Approximate values from a learned model for known or invented materials

crystal; method; Wad (unrelaxed) [J m⁻²]
RuO2(110)/1L-α-In2Se3 (tetrahedral In down) contact; ML-r2SCAN+rVV10; 0.4
MoSi2(110)/1L-WS2 contact; ML-r2SCAN+rVV10; 0.7
NbS2/1L-SnO contact; ML-r2SCAN+rVV10; 0.3
Ni(100)/1L-WSi2N4 contact; ML-r2SCAN+rVV10; 0.8
monolayer GeS on VSe2; ML-r2SCAN+rVV10; 0.3
NbSe2/1L-PtS2 contact; ML-r2SCAN+rVV10; 0.3
Sb(01-12)/1L-PdS2 contact; ML-r2SCAN+rVV10; 0.4
Re(0001)/1L-PdS2 contact; ML-r2SCAN+rVV10; 3.5
monolayer MoS2 on Ni(111); ML-r2SCAN+rVV10; 1.5
Mo(110)/1L-SnSe2 contact; ML-r2SCAN+rVV10; 6.4
TiS2/1L-α-In2Se3 (tetrahedral In down) contact; ML-r2SCAN+rVV10; 0.2
PtTe/1L-GaS contact; ML-r2SCAN+rVV10; 0.3
NiTe2/1L-PtS2 contact; ML-r2SCAN+rVV10; 0.3
Al(111)/1L-α-In2Se3 (tetrahedral In down) contact; ML-r2SCAN+rVV10; 0.3
In(101)/1L-SnS contact; ML-r2SCAN+rVV10; 0.5
Re(0001)/1L-InSe contact; ML-r2SCAN+rVV10; 2.3